# Values estimated by a neural network

[ML-r2SCAN+rVV10 and r2SCAN] Ba6PuTe8 (Fm-3m): mean longitudinal optical phonon energy = 15.3 meV
[ML-r2SCAN meta-GGA] AcBiO3 (Pnma): mean longitudinal optical phonon energy = 50.3 meV
[ML-r2SCAN+rVV10 and r2SCAN] FeZnTeSe (R3m): mean longitudinal optical phonon energy = 24.9 meV
[ML-r2SCAN meta-GGA] HfFeRuGe (F-43m): mean longitudinal optical phonon energy = 34.6 meV
[ML-r2SCAN meta-GGA] Ba2Ra2YClO11 (I41md): mean longitudinal optical phonon energy = 35.3 meV
[ML-r2SCAN+rVV10 and r2SCAN] Si2SnMo6Se18 (P21): mean longitudinal optical phonon energy = 26.6 meV
[ML-r2SCAN+rVV10 and r2SCAN] In(SeO3)F (P21/c): mean longitudinal optical phonon energy = 52.0 meV
[ML-r2SCAN meta-GGA] Cd2Te3O8 (P4/nmm): mean longitudinal optical phonon energy = 42.7 meV
[ML-r2SCAN+rVV10 and r2SCAN] CrPOF9 (P21/c): mean longitudinal optical phonon energy = 55.9 meV
[ML-r2SCAN+rVV10 and r2SCAN] Bi3AlS6 (Cmc21): mean longitudinal optical phonon energy = 26.1 meV
[ML-r2SCAN+rVV10 and r2SCAN] Cs2SbSe3S5 (P-1): mean longitudinal optical phonon energy = 16.8 meV
[ML-r2SCAN meta-GGA] CdInPS (P21): mean longitudinal optical phonon energy = 36.5 meV
[ML-r2SCAN meta-GGA] KZn(SO4)F (Pnma): mean longitudinal optical phonon energy = 43.1 meV
[ML-r2SCAN meta-GGA] ordered Mg0.5Zn0.5Te (I-42d): mean longitudinal optical phonon energy = 29.3 meV
[ML-r2SCAN meta-GGA] PrB2O4Cl (P-1): mean longitudinal optical phonon energy = 49.9 meV
[ML-r2SCAN meta-GGA] Y4Er2O9 (P-3c1): mean longitudinal optical phonon energy = 72.6 meV
[ML-r2SCAN+rVV10 and r2SCAN] LiBaYTe3 (P41): mean longitudinal optical phonon energy = 20.3 meV
[ML-r2SCAN meta-GGA] Co2TeO6 (P-31m): mean longitudinal optical phonon energy = 73.9 meV
[ML-r2SCAN meta-GGA] La3Cu3Sb4 (I-43d): mean longitudinal optical phonon energy = 17.4 meV
[ML-r2SCAN+rVV10 and r2SCAN] Ba6ZrTe8 (Pmma): mean longitudinal optical phonon energy = 16.0 meV
[ML-r2SCAN meta-GGA] Y2GeO5 (Pnma): mean longitudinal optical phonon energy = 72.1 meV
[ML-r2SCAN meta-GGA] Cs3K2Si5Bi5O20 (P21/m): mean longitudinal optical phonon energy = 42.3 meV
[ML-r2SCAN+rVV10 and r2SCAN] YScTe3 (R3m): mean longitudinal optical phonon energy = 25.0 meV
[ML-r2SCAN+rVV10 and r2SCAN] Cs3Ta3In2Sn2S14 (P63mc): mean longitudinal optical phonon energy = 22.3 meV
[ML-r2SCAN meta-GGA] Cs2Te2O7 (P-1): mean longitudinal optical phonon energy = 31.8 meV
[ML-r2SCAN meta-GGA] SrTi5O11 (P31m): mean longitudinal optical phonon energy = 81.8 meV
[ML-r2SCAN meta-GGA] SrLuCuSe3 (Cmcm): mean longitudinal optical phonon energy = 22.8 meV
[ML-r2SCAN+rVV10 and r2SCAN] MgSe (P63mc): mean longitudinal optical phonon energy = 43.0 meV
[ML-r2SCAN meta-GGA] KNd2HO3 (Immm): mean longitudinal optical phonon energy = 58.8 meV
[ML-r2SCAN meta-GGA] CrMoO6 (Amm2): mean longitudinal optical phonon energy = 73.3 meV
[ML-r2SCAN+rVV10 and r2SCAN] CsF (Pbcm): mean longitudinal optical phonon energy = 31.4 meV
[ML-r2SCAN+U] A-site-ordered perovskite YCu3Co4O12: mean longitudinal optical phonon energy = 53.2 meV